All values below are estimates from a machine-learned model of what the named method would give, not calculations or measurements. Some random noise has been added.

Going by estimated HSE06, the pair binding strength (energy by which the neutral pair lies below its separate neutral constituents) for the Sb-on-Ge substitution and a single Y atom replacing Si in adjacent positions in the SiGe lattice should be 1.89 eV.
Checked the estimated HSE06 pair binding strength (energy by which the neutral pair lies below its separate neutral constituents) for the 1NN complex of the Ni_i defect with an interstitial Ti atom in polar orthorhombic HfO2 and got about 0.4 eV.
Estimated HSE06 | Br substituting for N and the Li-on-Al substitution in adjacent positions in the wurtzite AlN lattice | neutral complex binding energy | 6.73 eV
For W on the Si sublattice with a single H atom replacing Si as its nearest neighbour in silicon (remark: all defects neutral), the estimated HSE06 pair binding energy is about 2.4 eV.
The interface segregation energy (lowest-energy interface site minus semiconductor bulk site) for an extra Ru atom between lattice sites sitting between the YCu5 (relaxed from COD 2106139) film and the Si(110) surface (remark: an idealized interface), according to estimated r2SCAN, is about -2.41 eV.
Estimated HSE06 predicts the binding energy (cost of moving the two defects far apart, all species neutral) for Ba at a site normally held by Ge and the Cu interstitial side by side in Ge to be about 1.8 eV.
Method: estimated HSE06; property: pair binding energy; structure: SiGe (F-43m) with the Co-on-Ge substitution sitting right next to vanadium at an interstitial site (remark: all defects neutral); value: 2.27 eV.
As for a pair of adjacent defects in Ge (Fd-3m) comprising substitutional Ni on the Ge site and an extra Cl atom between lattice sites, the pair binding energy (energy of the isolated neutral defects minus that of the neutral pair) with estimated HSE06 comes out at 0.5 eV.
For the work of separation after relaxation of an interface holding 1/4 ML of C between Ca(111) and N-ended Ta2N(11-21) (ε-Fe2N structure) (remark: not checked against measurements), estimated r2SCAN yields 1.4 J/m².
We consider an interstitial Na atom directly beside a single Nb interstitial in 4H-SiC, for which the estimated HSE06 pair binding energy (energy of the isolated neutral defects minus that of the neutral pair) is about 2.0 eV.
Result for a single Cl atom replacing O adjacent to the F-on-O substitution in Cu2O, estimated HSE06 level, neutral-pair binding energy (positive when the pair is more stable than its separate neutral parts): about 1.44 eV.
Within the estimated r2SCAN approximation, the interface segregation energy (referenced to the dopant inside the semiconductor, negative if the best interface site attracts it) for one Mn atom in an interstitial position at the interface of Si(111) with an overlayer of Mo (remark: an idealized interface) takes the value -2.1 eV.
For the first-neighbour pair formed by substitutional P on the Ge site and substitutional Sc on the Si site in SiGe (F-43m), the estimated HSE06 pair binding strength (energy by which the neutral pair lies below its separate neutral constituents) is 1.69 eV.
The estimated HSE06 result for the binding energy (neutral pair relative to its separate neutral parts, positive if bound) of Bi on the O sublattice in the first coordination shell of interstitial Sc in rutile SnO2 is 0.3 eV.
